According to ML-r2SCAN meta-GGA, La3Zn4Pt2 [C2/m] has a −ε1/ε2 at 633 nm of 1.0.
According to ML-r2SCAN+rVV10, Sr2AgN [I-42d] has a −ε1/ε2 at 633 nm of 0.1.
According to ML-r2SCAN meta-GGA, SrSc2Ni9 [P4/mmm] has a −ε1/ε2 at 633 nm of 0.1.
At the ML-r2SCAN meta-GGA level, La3Ni2Zn9 [Immm] shows a −ε1/ε2 at 633 nm of 0.3.
At the ML-r2SCAN meta-GGA level, Au8GeMg2 [C2/m] shows a −ε1/ε2 at 633 nm of 1.0.
According to ML-r2SCAN meta-GGA, Mg3CuIr [Pmmn] has a −ε1/ε2 at 633 nm of 0.4.
At the ML-r2SCAN meta-GGA level, Np2Ni2In [P4/mbm] shows a −ε1/ε2 at 633 nm of 0.1.
At the ML-r2SCAN meta-GGA level, Hf3Pd2Au [P2_1/m] shows a −ε1/ε2 at 633 nm of 0.2.
According to ML-r2SCAN meta-GGA, Rh2PtAu9 [P4/mmm] has a −ε1/ε2 at 633 nm of 0.6.
At the ML-r2SCAN meta-GGA level, NiBe2 [P4/mmm] shows a −ε1/ε2 at 633 nm of 0.3.
According to ML-r2SCAN meta-GGA, VTi [P2_1/m] has a −ε1/ε2 at 633 nm of 0.0.
According to ML-r2SCAN meta-GGA, Fe2AlB [P4/mmm] has a −ε1/ε2 at 633 nm of 0.0.